# Properties predicted by machine learning for possibly hypothetical materials (not simulated directly)

Within ML-r2SCAN, GaB7 in Imma is found to have a mean phonon frequency of 631 cm-1.
S6Sc2SrTi in P-3m1 was studied in ML-r2SCAN, where its mean phonon frequency equals 211 cm-1.
Au2Ca in Imma was studied in ML-r2SCAN, where its mean phonon frequency equals 99 cm-1.
Nd21O3P8S21Y3 in P21 was studied in ML-r2SCAN, where its mean phonon frequency equals 186 cm-1.
O6SnTeZn in P321 was studied in ML-r2SCAN, where its mean phonon frequency equals 386 cm-1.
Within ML-r2SCAN, O6TeTiZn in P-31c is found to have a mean phonon frequency of 389 cm-1.
Within ML-r2SCAN+rVV10, CsI2K in R-3m is found to have a mean phonon frequency of 68.5 cm-1.
Within ML-r2SCAN, GdH4NO12P4 in C2/c is found to have a mean phonon frequency of 757 cm-1.
Ca2P3Sr2 in C2/m was studied in ML-r2SCAN+rVV10, where its mean phonon frequency equals 176 cm-1.
Within ML-r2SCAN, BrO4Sb3 in P2/c is found to have a mean phonon frequency of 270 cm-1.
Cs3GaLi2Mo4O16 in I-42d was studied in ML-r2SCAN, where its mean phonon frequency equals 355 cm-1.
Within ML-r2SCAN, Co3Ni in Pm-3m is found to have a mean phonon frequency of 210 cm-1.
Within ML-r2SCAN, BaLa2O7Y2 in P42/mnm is found to have a mean phonon frequency of 261 cm-1.
Within ML-r2SCAN, ZrNiGe in Pnma is found to have a mean phonon frequency of 185 cm-1.
Within ML-r2SCAN, BaO6RuZr in P-31c is found to have a mean phonon frequency of 323 cm-1.
Hf2MoO7 in P21/m was studied in ML-r2SCAN+rVV10, where its mean phonon frequency equals 378 cm-1.